Estimated by a model fitted to DFT

compound & symmetry & system & theory & remark & result \\
\hline
HfO2 & Pca21 & one Si atom in place of a host Hf atom immediately neighbouring the Cd_Hf substitutional defect & ML-HSE06 & - & reaction energy gain for Cd_Hf(-1) + Si_Hf(0) → Cd_Hf–Si_Hf(-1) 0.75 eV \\
SiGe, ordered as zinc blende (the real alloy is random) & - & extra, interstitial Mn atom beside O replacing a Si atom & ML-HSE06 & - & binding energy (Fermi level at mid-gap) 1.6 eV \\
α-Ge & - & F on the Ge site beside As on the Ge site & ML-predicted HSE06 & shallow levels aren't counted & energy of the +2/+1 transition above the valence band top 0.19 eV \\
β-Si3N4 & P63/m & vacancy of N next to interstitial Fe & estimated HSE06 & shallow levels aren't counted & E_C − ε(+3/+2) 5.74 eV \\
wurtzite BeO & P63mc & complex of Zn on the Be sublattice and the Zr-on-Be substitution at nearest-neighbour separation & surrogate HSE06 & - & binding energy for all-neutral constituents 0.69 eV \\
α-quartz GeO2 & P3121 & K on Ge's site next to P on Ge's site & ML-estimated HSE06 & - & complex binding energy, K_Ge(0) + P_Ge(+1) → K_Ge–P_Ge(+1) 1.39 eV \\
cubic BN & - & nearest-neighbour pair of Ga at a site normally held by B and interstitial Li & estimated HSE06 & shallow levels aren't counted & transition level above valence band (+1/0) 4.66 eV \\
2H-WSe2 & - & Na substituting for W with substitutional O on the Se site as its nearest neighbour & surrogate HSE06 & - & binding energy (positive if they attract) (Na_W(0) + O_Se(0) → Na_W–O_Se(0)) 1.15 eV \\
rutile SnO2 & - & complex of La substituting for Sn and a Fe atom at an interstitial site & surrogate HSE06 & - & binding energy (positive if they attract) (between neutral defects) 2.79 eV \\
4H-SiC & P63mc & single La atom replacing C as a nearest neighbour of the Sn_C substitutional defect & ML-HSE06 & - & binding energy (positive if they attract) (La_C(0) + Sn_C(0) → La_C–Sn_C(0)) 0.66 eV \\
wurtzite AlN & P63mc & 1NN complex of substitutional C on the N site with substitutional In on the Al site & estimated HSE06 & - & binding energy for C_N(+3) + In_Al(0) → C_N–In_Al(+3) 0.92 eV \\
diamond cubic Si & - & single Sb atom replacing Si in the first coordination shell of an extra Mn atom between lattice sites & ML-HSE06 & shallow levels aren't counted & ε(+2/+1) − E_V 0.66 eV \\